formula	space group	system	method	remark	result
BiCdNpO6	P-31c	(2-1-14) surface, from the bulk band edges	ML-HSE	-	ionization potential 6.89 eV
amorphous Si₀.₇₃Na₀.₂₇O₁.₅₉₅	-	-	ML-r2SCAN+rVV10	a learned potential made the glass	density 2.30 g/cm³
RbScF4	P4/mbm	-	ML-HSE	-	electronic permittivity 2.10
amorphous Ga7Ge10Se83	-	-	ML-HSE	a learned potential made the glass	estimated gap without tail states 2.13 eV
BL LiSbO₂	-	-	ML-r2SCAN+rVV10	this method failed a lab check	work of separation 0.275 J/m²
α-FeSi₂/GaN(10-10) Schottky junction	-	-	ML-r2SCAN with HSE06 band edges	this method failed a lab check	electron barrier 0.68 eV
ZnO(10-10) on top of WSe₂(0001)	-	-	ML-r2SCAN+rVV10	this method failed a lab check	work of separation 0.49 J/m²
amorphous Zr85Al15 oxynitride with 22% N	-	-	ML-r2SCAN+rVV10	a learned potential made the glass	density 5.28 g/cm³
amorphous Mg₀.₅₂Sc₀.₂₆Si₀.₁₁Ge₀.₁₁O₁.₃₅	-	-	ML-r²SCAN	a learned potential made the glass	static dielectric constant 11.6
In₃O	P6₃22	-	ML-r²SCAN	-	bulk modulus 47.2 GPa
Gd₄Er₆Te₅C₅	P6/m	-	ML-r2SCAN, quasi-harmonic to first order	-	mean linear thermal expansion at 300 K by r2SCAN 10.1 10⁻⁶/K
Zn₃O₂Se	P1	-	ML-r2SCAN+rVV10	-	energy of formation -1.31 eV per atom
amorphous La49Zr25Ti23Sr3 oxide	-	-	ML-r2SCAN+rVV10	a learned potential made the glass	Young's modulus 97 GPa
HfGe₂(010) deposited on CaMg₂As₂(0001)	-	-	ML-r2SCAN+rVV10 with HSE06 band edges	this method failed a lab check	electron barrier 0.78 eV
MoOCl₃	Cm	at 300 K	ML-r2SCAN+U+rVV10	-	isotopically pure lattice thermal conductivity 3.4 W/(m K)
InₓGa₁₋ₓP (x = 0.5)/AlAs₁₋ₓPₓ (x = 0.375) heterojunction grown on GaAs(001)	-	-	ML-HSE06 + spin-orbit coupling	this method failed a lab check	hole barrier from the first layer into the second 0.21 eV